Within ML-DFT-r2SCAN, Sc3Ag8Ga [#160] is found to have a highest plasma frequency of 3.17 eV.

Na2Ni4SbGe3 [#115] was studied in ML-DFT-r2SCAN, where its highest plasma frequency equals 5.30 eV.